# Properties predicted by machine learning for materials that may not exist

cubic ZrN(100)/tetragonal Cu2CdSiTe4(103) interface
functional: ML-r2SCAN+rVV10 with HSE06 band edges
remark: this method failed a lab check
electron barrier: 0.6 eV

SmRuAsO [P4/nmm], neutral O vacancy, O-rich
functional: ML-r2SCAN meta-GGA
formation energy: 6.0 eV

AgCoPtO4 (silver cobalt platinum oxide) [Imma, No. 74], (121) surface plane
functional: ML-r2SCAN meta-GGA
surface energy: 1.5 J/m2

AlAs0.0625Sb0.9375/AlAs0.25Sb0.75 on AlAs0.25Sb0.75(001)
functional: ML-HSE06+SOC
remark: this method failed a lab check
electron barrier from the first layer into the second: -0.1 eV

film of trigonal BaMg2P2(0001) on cubic KMgF3(100)
functional: ML-r2SCAN+rVV10
remark: this method failed a lab check
work of separation: 1.0 J/m²

melt-quenched amorphous Hf0.79Si0.12Sr0.09O1.91
functional: ML-r2SCAN+rVV10
remark: a learned potential made the glass
Young's modulus: 126 GPa

Ba2ZnSi2O7 [C2/c, No. 15], K_Ba, in the growth that favours it most
functional: ML-r2SCAN with HSE06 band edges
remark: further charges may be stable
formation energy with Fermi level in mid gap: -0.2 eV

crystalline W3AlN4–a-HfO2 interface
functional: ML-r2SCAN meta-GGA
remark: a learned potential made the glass
unrelaxed work of separation: 2.1 J/m²